# Approximate values from a learned model (not first-principles results)

ML-r²SCAN run on NiIn2TiO6 (R3), Ni and In on each other's sites, charge: 0 finished: energy to exchange two nearby atoms = 0.8 eV
ML-r²SCAN+D3 run on amorphous Ge48Sb8Se20Te24 (remark: a learned potential made the glass) finished: formation energy = 0.0 eV/atom
ML-r²SCAN run on monoclinic AuAsO3 (C2/m) finished: bulk modulus = 123 GPa
ML-HSE06 run on melt-quenched amorphous silicon titanium magnesium oxide (Ti/(Si+Ti+Mg) = 0.1, Mg/(Si+Ti+Mg) = 0.05) (remark: a learned potential made the glass) finished: estimated gap with tail states = 4.7 eV
ML-r²SCAN+U run on tetragonal SrMg24Zn4Ni3O32 (I4/mmm) finished: estimated band gap = 3.3 eV
ML-HSE06 run on CaLa2O4 (Pnma), (100) surface, from the bulk band edges finished: ionization potential = 5.0 eV
ML-r²SCAN run on a-Co–Ni–Al–Ta (39 at.% Co, 33 at.% Ni, 17 at.% Al and 11 at.% Ta) (remark: a learned potential made the glass) finished: formation energy = -0.1 eV/atom
ML-r²SCAN run on Li2Sr3Si2 (P2/m) finished: formation energy = -0.4 eV/atom
ML-r²SCAN+U run on cubic ThFeO3 (Pm-3m) finished: bulk modulus = 197 GPa
ML-r²SCAN run on rhombohedral Si2O(O2)3 (10-11) surface (R-3m) finished: ionization potential = 7.7 eV
ML-r²SCAN run on trigonal ordered YMg0.5Zn1.5 (P-3m1) (remark: without LO-TO splitting) finished: highest zone-center phonon = 222 cm-1
ML-r²SCAN+rVV10 run on Re(0001)/Sr-terminated SrHfO3(010) interface (remark: this method failed a lab check) finished: work of separation = 1.0 J/m²
ML-r²SCAN and r²SCAN+rVV10 run on trigonal CsCu3S2 (P-3m1) finished: electronic permittivity = 4.9
ML-HSE06 + SOC run on junction between HgMgS (Hg content 31.25%) and GaAsP (P content 18.75%), pseudomorphic on In0.3125Ga0.6875As(001) (remark: this method failed a lab check) finished: electron barrier from the first layer into the second = 0.2 eV
ML-r²SCAN run on tetragonal BaAgSeF (P4/nmm), Ag–Ba exchange defect, charge: 0 finished: energy to exchange two nearby atoms = 3.8 eV
ML-r²SCAN run on CoLa–a-ZrO2 interface, with 2 O/nm² at the interface (remark: a learned potential made the glass; this method failed a lab check) finished: effective work function = 3.5 eV
ML-r²SCAN+rVV10 run on trigonal HfCdP (P-3m1) finished: bulk modulus = 88 GPa
ML-HSE06 + SOC run on In0.3125Ga0.6875Sb/In0.3125Ga0.6875As0.4375Sb0.5625 on GaSb(001) (remark: this method failed a lab check) finished: electron barrier from the first layer into the second = -0.4 eV
ML-r²SCAN+rVV10 run on melt-quenched amorphous SiZrBOx (Si:Zr:B = 75:18:7) (remark: a learned potential made the glass) finished: Young's modulus = 63 GPa
ML-r²SCAN+rVV10 with HSE06 band edges run on Ag2InGaTe4 (I-4), N on Te's site (remark: further charges may be stable) finished: transition level above valence band (0/-1) = 0.0 eV
ML-r²SCAN+rVV10 run on rhombohedral Hf4Ta3WSe7O7 (R3m) finished: plasma frequency = 1.4 eV
ML-r²SCAN with HSE06's shift run on melt-quenched amorphous Si–Sb–Te–Se (15 at.% Si, 19 at.% Sb, 28 at.% Te and 38 at.% Se) (remark: a learned potential made the glass; this method failed a lab check) finished: estimated Tauc gap = 1.3 eV
ML-r²SCAN+rVV10 with HSE06 band edges run on P-6m2 MoP(10-11) on R3m Sb2TeSe2(0001) (remark: this method failed a lab check) finished: electron barrier = -0.2 eV
ML-HSE06 + SOC run on In0.3125Al0.6875As0.1875Sb0.8125/In0.375Ga0.625Sb on GaSb(110) (remark: this method failed a lab check) finished: hole barrier from the first layer into the second = -0.5 eV